Within ML-HSE06 with spin–orbit coupling, AlAs0.5P0.5/Al0.9375Ga0.0625P on Ge(001) (remark: this method failed a lab check) is found to have a conduction band step from AlAs0.5P0.5 to Al0.9375Ga0.0625P of -0.2 eV.

Sodium substituting for magnesium (Na_Mg) in HgMgSSe (R3m) was studied in an ML model of the study of a defect (r²SCAN+rVV10, against HSE06's band edges) (remark: further charges may be stable), where its ΔH_f of the defect at E_F = E_VBM + E_g/2 in its most favorable growth limit equals 0.3 eV.

the Ti3Sn/amorphous Al2O3 interface was studied in ML-r2SCAN meta-GGA (remark: a learned potential made the glass; this method failed a lab check), where its effective gate work function φ_m,eff equals 3.9 eV.

Si8Ge15WO48 (P1) was studied in ML-HSE06 hybrid DFT, where its estimated band gap E_g equals 2.1 eV.

NiAl(110) on Nb2O5(100) (B-type pentoxide structure) was studied in ML-r²SCAN+rVV10 with HSE06 band edges, where its electron Schottky barrier equals 0.4 eV.

Within ML-r²SCAN+rVV10, Fm-3m HoS(100) on Pnnm InS(010) (remark: this method failed a lab check) is found to have a work of separation of 1.6 J/m^2.

Within ML-r2SCAN meta-GGA, the (011) surface of AlO5SiY (Pbam) is found to have a γ_surf of 1.5 J/m^2.

CdNaO4P (Pnma) was studied in ML-r2SCAN meta-GGA, where its optical dielectric constant calculated with r2SCAN equals 2.8.

Within an ML model of a dielectric-dependent hybrid with spin–orbit coupling, the interface of β-(In0.125Ga0.875)2O3 with β-AlIn0.5Ga0.5O3, coherently strained to (−201)-oriented β-Al1.5Ga0.5O3 (remark: this method failed a lab check) is found to have a conduction band step from β-In0.25Ga1.75O3 to β-AlIn0.5Ga0.5O3 of 0.3 eV.

Ir2La5O12 (C2/m) was studied in ML-r2SCAN meta-GGA (remark: without LO-TO splitting), where its top zone-centre optical mode equals 667 cm^-1.

Au3Ti (Pmmn) was studied in ML-r2SCAN meta-GGA, where its bulk modulus K equals 162 GPa.

the interface of Ba0.5Sr0.5HfO3 with SrHf0.25Ti0.75O3, coherently strained to (001)-oriented LaScO3 was studied in an ML model of a dielectric-dependent hybrid with spin–orbit coupling (remark: this method failed a lab check), where its conduction band step from Ba0.5Sr0.5HfO3 to SrHf0.25Ti0.75O3 equals -1.8 eV.

Within ML-HSE06 hybrid DFT, antimony substituting for selenium (Sb_Se) in Nb2Se9 (P-1) (remark: further charges may be stable) is found to have a (1+/0) defect level above the top of the valence band of 0.2 eV.

The (103) surface of B2O7Si2 (P2_1/c) was studied in ML-r2SCAN meta-GGA, where its γ_surf equals 0.8 J/m^2.

Within ML-r²SCAN with HSE06's shift, a-Al2O3-SiO2-Y2O3-B2O3 (35.7 mol% Al2O3, 20.6 mol% Y2O3 and 2.4 mol% B2O3, balance SiO2) (remark: a learned potential made the glass; this method failed a lab check) is found to have an estimated Tauc gap of 6.2 eV.

H2O4Pb3 (P4_2/ncm) was studied in ML-r2SCAN meta-GGA, where its conduction-band effective mass equals 0.6 m_0.

Tungsten substituting for antimony (W_Sb) in Ca2O7Sb2 (Imma) was studied in ML-DD-RSH-CAM (remark: further charges may be stable), where its (1+/0) defect level above the top of the valence band equals 4.2 eV.

Within ML-r²SCAN+rVV10, amorphous Al52Si30Y9B9 oxynitride with 50% N (remark: a learned potential made the glass) is found to have an energy of formation ΔE_f of -2.2 eV atom⁻¹.

the interface of InAlAs (18.75% In) with InGaP (43.75% In), coherently strained to (001)-oriented InP was studied in ML-HSE06 with spin–orbit coupling (remark: this method failed a lab check), where its valence band step from In0.4375Ga0.5625P to In0.1875Al0.8125As equals -0.1 eV.

Within ML-r²SCAN with HSE06's shift, a-Hf0.62Zr0.3Ti0.08O2 (remark: a learned potential made the glass; this method failed a lab check) is found to have an estimated Tauc gap of 4.5 eV.

Within ML-r²SCAN+rVV10, P9Sr5 (Fdd2) is found to have a shear modulus G of 28 GPa.

Bi2MgS6Ti (P2_1/c) was studied in ML-r2SCAN meta-GGA (remark: without LO-TO splitting), where its top zone-centre optical mode equals 346 cm^-1.

Within ML-r²SCAN+rVV10, AgInTe4Zn2 (I-42m) (calculated at 300 K) is found to have a κ_L (isotopically pure) of 4 W/(m K).

Within ML-r²SCAN with HSE06 band edges, a zirconium-on-silicon antisite defect (Zr_Si) in O4SiZr (P2/c) (under the most favorable growth conditions for the defect) (remark: further charges may be stable) is found to have a formation energy with the Fermi level at midgap of 1.9 eV.